Neural-network predictions for real and hypothetical materials (not simulated directly):

ZnInGaO₄ [R3m], substitutional lithium impurity at the zinc site (Li_{Zn})
functional: ML-r²SCAN with HSE06 band edges
remark: further charges may be stable
(-/0) defect level above the top of the valence band: 0.82 eV